Q: What does ML-HSE06+D3 give for Cd7P10 (Fdd2)?
A: The predicted band gap is 1.76 eV.